{"compound": "ordered ZnTe0.875S0.125", "space_group": "P-42m", "system": "(111)-oriented surface, from the bulk band edges", "method": "ML-r2SCAN+rVV10", "E_vac − E_VBM [eV]": 5.44}